Machine-learning estimates, not calculations

{"compound": "monoclinic HfO2", "system": "B at a site normally held by Hf next to the Cr interstitial", "method": "surrogate HSE06", "binding energy (positive if they attract) (Fermi level at mid-gap) [eV]": 2.26}
{"compound": "monoclinic ZrO2", "space_group": "P21/c", "system": "Ba_Zr-Hf_Zr complex", "method": "ML-HSE06", "binding energy (positive if they attract) (between neutral defects) [eV]": 0.04}